Throughout this document, values are a machine-learned model's estimates of what the named functional would produce, not calculations or measurements. Some random noise has been added.

What does ML-predicted HSE06 give for the binding energy of a defect pair in SiGe, ordered as zinc blende (the real alloy is random) with the Zn-on-Ge substitution next to Ag occupying one Ge site (remark: all defects neutral)? 0.6 eV.
ML-predicted HSE06 predicts the interstitial trapping energy for the vacancy-dopant cluster As3V in silicon with an interstitial Pd atom attached (remark: all defects neutral) to be 2.88 eV.
According to ML-predicted HSE06, the neutral complex binding energy for the 1NN complex of the Ta-on-Si substitution with Mg on the Si sublattice in SiGe, ordered as zinc blende (the real alloy is random) equals 1.2 eV.
This section concerns the nearest-neighbour pair of the Mn_i defect and the C_i defect in Ge, whose neutral-state binding energy in ML-predicted HSE06 is 2.5 eV.
Next is one F atom in place of a host Si atom as a nearest neighbour of Na at a site normally held by Si in Si (Fd-3m) (remark: all defects neutral), where ML-predicted HSE06 puts the defect-pair binding energy at about 3.9 eV.
In the case of the nearest-neighbour configuration of an extra Zr atom between lattice sites and Hf at an interstitial site in Ge (Fd-3m), the binding energy (cost of moving the two defects far apart, all species neutral) from ML-predicted HSE06 is 1.8 eV.
